Estimates, from a fitted model

# ML-estimated a lattice parameter [Å]; ML-estimated linear thermal expansion coefficient [10⁻⁶ K⁻¹]; ML-estimated formation enthalpy per atom [eV/atom]; ML-estimated highest optical phonon frequency [THz]
B13O2 (R-3m), 5.343 5.5 -0.76 34
Ba3Er2TeO5 (P4/mmm), 4.387 12.3 -3.24 18
cubic SrCa2MoO6 (No. 225), 7.38 11.4 -2.89 24
hexagonal Hg0.11Cd0.89S (No. 186), 4.211 3.2 -0.72 9.3
cubic Rb0.86Ca0.73V1.27F6 (No. 227), 9.33 15.2 -3.46 18
Tl2Ba2CuS6 (I4/mmm), 7.08 16.1 -1.04 12
La4CuPt (F-43m), 11.40 12.7 -0.51 4.5
hexagonal Lu8MnIn3 (No. 186), 9.44 12.5 -0.40 5.8
tetragonal InNbCo (No. 129), 5.897 9.9 -0.14 7.9
cubic Fe16Al6Ge7 (No. 225), 6.69 12.5 -0.22 11
tetragonal TmFe2B2N (No. 139), 4.999 9.3 -0.78 28
Zr1.93Nb0.07AlC (P63/mmc), 3.329 7.5 -0.77 17
trigonal CdPd2S3 (No. 164), 6.53 8.8 -0.47 11
HfSeO (P213), 5.476 7.1 -2.68 16
hexagonal Al8CuMg3Si6 (No. 189), 6.42 13.9 -0.11 12
cubic Sm0.8Y0.2S (No. 225), 6.43 13.5 -2.29 7.9
hexagonal Ti5.108Al0.5816In0.1454Ge2.165 (No. 193), 7.99 11.1 -0.60 12
cubic Ir0.81Rh0.09Sb0.84Se (No. 198), 6.56 7.6 -0.56 7.8
Mn2Er3N6 (P63/m), 7.44 9.1 -1.24 23
rhombohedral Al3.89Si2.6N0.4 (No. 166), 6.254 10.8 -0.13 17
tetragonal Ca0.6Sr0.4Co1.86As2 (No. 139), 3.983 16.2 -0.63 8.5
tetragonal Cr0.998Mn0.002O2 (No. 136), 4.360 6.4 -2.07 21
rhombohedral Ca3EuRhO6 (No. 167), 9.86 11.4 -2.82 18
CeRh2Ge2 (I4/mmm), 4.175 12.6 -0.91 8.2
cubic Mg3Bi4(OF)6 (No. 217), 6.86 11.9 -2.45 19
trigonal Na0.02Li2.98InO3 (No. 165), 6.078 17.3 -2.07 19
Zr1.94Au0.06Co (I4/mcm), 6.84 11.6 -0.32 6.5
cubic GdPd2Sn (No. 225), 6.65 15.0 -0.91 5.3
Ru0.41Fe0.59Ge (P213), 5.191 13.2 -0.21 9.0
cubic Ti2TlO4 (No. 227), 10.20 11.5 -2.75 23
tetragonal ErCu3.1Ga8.9 (No. 139), 7.95 17.5 -0.25 7.8
rhombohedral Al1.95Ga0.05S3 (No. 167), 6.53 11.6 -1.31 14